Estimates, from a fitted model

Columns: ML-estimated volume per atom V₀ [Å³]; ML-estimated linear thermal expansion coefficient [ppm/K]; ML-estimated highest zone-centre phonon frequency [cm^-1]
AlBi₂Se₂BrF₄ 20.3 17 507
Ba₂FeSbO₅ 14.83 10 706
CuPTl2 23.2 18 293
RbTaSiS₅ 24.7 18 626
Cr2Sb 16.31 16 265
La₄P₅Zn₂ 24.1 11 323
barium molybdenum oxide (Ba₃Mo₂O₉) 15.16 13 835
KNaMoH₂O₅ 13.89 26 2029
SrMn1.76Cr0.24BiO6 [P4mm] 12.39 11 704
barium rubidium ruthenium oxide (Ba₃RbRu₂O₉) 16.04 16 797
LiScBP₂HO₉ 10.78 10 1859
cubic Al₂Cu₃Si₃O₁₂ [No. 230] 9.44 5.9 1021
Na₂Co₀.₉₉Zn₀.₀₁P₂H₂O₆ 11.65 19 1868
Cu(NCO)₂ 13.24 19 2346
monoclinic dysprosium aluminum germanide (Dy₂Al₃Ge₂) [No. 12] 19.52 14 321
intermetallic Ca₄Al₃ 28.7 20 303